Predictions of a model fitted to DFT for materials that may not exist (not first-principles results)

BaAl₂TeMoO₉ [P-3m1] (evaluated at temperature T = 300 K) was studied in ML-DFT-r2SCAN, where its κ_lat without phonon-isotope scattering equals 2.9 W/m-K.

La3FeYS7 [P-1] (at 300 K) was studied in ML-DFT-r2SCAN, where its κ_lat without phonon-isotope scattering equals 1.0 W/m-K.

Within ML-r2SCAN+U, CrZnTlF₆ [P-31c] (evaluated at temperature T = 300 K) is found to have a κ_lat without phonon-isotope scattering of 1.2 W/m-K.

AlCdAgTeSe₂ [C222₁] (evaluated at temperature T = 300 K) was studied in ML-r2SCAN+rVV10, where its κ_lat without phonon-isotope scattering equals 0.9 W/m-K.

Ba₂PAt [R-3m] (evaluated at temperature T = 300 K) was studied in ML-DFT-r2SCAN, where its κ_lat without phonon-isotope scattering equals 1.7 W/m-K.

Within ML-DFT-r2SCAN, EuPtSbO6 [Cmmm] (at 300 K) is found to have a κ_lat without phonon-isotope scattering of 16 W/m-K.

Within ML-DFT-r2SCAN, SrSb₈S₁₄ [Pbam] is found to have a direction-averaged phonon thermal conductivity of the isotopically pure crystal at 300 K from the Boltzmann transport equation with r2SCAN of 0.8 W/m-K.

Within ML-DFT-r2SCAN, Lu4HfGe2O12 [C2/m] (temperature: 300) is found to have a direction-averaged phonon thermal conductivity of the isotopically pure crystal at 300 K from the Boltzmann transport equation with r2SCAN of 13 W/m-K.

Within ML-DFT-r2SCAN, Al₁₂CuAg₁₁Se₁₂S₁₂ [P1] (temperature: 300) is found to have a direction-averaged phonon thermal conductivity of the isotopically pure crystal at 300 K from the Boltzmann transport equation with r2SCAN of 0.6 W/m-K.

Within ML-r2SCAN+U, NaLi3WO5 [P-1] (at 300 K) is found to have a κ_lat without phonon-isotope scattering of 3 W/m-K.

Within ML-r2SCAN+rVV10, Se₄O₉ [R-3] (evaluated at temperature T = 300 K) is found to have a κ_lat without phonon-isotope scattering of 1.4 W/m-K.

Within ML-DFT-r2SCAN, Mo₂InNaO₈ [P-1] (evaluated at temperature T = 300 K) is found to have a κ_lat without phonon-isotope scattering of 1.3 W/m-K.